Predictions of a model fitted to DFT for materials that may not exist (not first-principles results):

the Si₀.₁₈₇₅Ge₀.₆₈₇₅Sn₀.₁₂₅/Si₁₋ₓGeₓ (x = 0.03125) heterojunction on a (001) Si substrate was studied in ML-HSE06 + spin-orbit coupling (remark: this method failed a lab check), where its CBO (Si₀.₉₆₈₇₅Ge₀.₀₃₁₂₅ relative to Si₀.₁₈₇₅Ge₀.₆₈₇₅Sn₀.₁₂₅) equals -0.18 eV.